ML estimates for materials that may not exist (not calculations):

crystal & space group & case & functional & remark & result \\
\hline
triclinic U2Fe3Cu3Ge2O14 & P-1 & - & ML-evGW0 & - & predicted energy gap 1.32 eV \\
solid solution of zinc in aluminum at a temperature of 500 K & - & - & ML-r2SCAN & - & Gibbs free energy of grain boundary segregation -0.16 eV \\
Cs3Y4PuTeO12 & P-1 & - & ML-HSE06 & - & predicted energy gap 2.70 eV \\
Sr2Zr2O5 & Cmce & - & ML-r2SCAN & without LO-TO splitting & highest phonon wavenumber at q = 0 (without LO–TO splitting) 675 cm^-1 \\
tetragonal IrGa4Al & I4/mcm & - & ML-r2SCAN & - & compression modulus 110 GPa \\
monoclinic Na3TaO4 & P2/c & at 300 K & ML-r2SCAN & - & lattice contribution to thermal conductivity in the isotopically pure limit 2.99 W/m-K \\
ErGa2 on ZnO(000-1) & - & - & ML-r2SCAN with HSE06 band edges & this method failed a lab check; 4f levels left out & n-type barrier height -0.05 eV \\
LiTlNiF6 & P-31c & at 300 K & ML-r2SCAN+U & - & lattice contribution to thermal conductivity in the isotopically pure limit 3.04 W/m-K \\
TiB on BeTe(001) & - & - & ML-r2SCAN with HSE06 band edges & this method failed a lab check & n-type barrier height 1.69 eV \\
rhombohedral Zn4B6O13 & R3m & - & ML-HSE06 & - & predicted energy gap 5.53 eV \\
Mg22ScPt7Au8 & P-1 & - & ML-r2SCAN & - & free-carrier plasma frequency 4.04 eV \\
V4CoC2 & Cmcm & - & ML-r2SCAN & - & formation energy per atom -0.44 eV/atom \\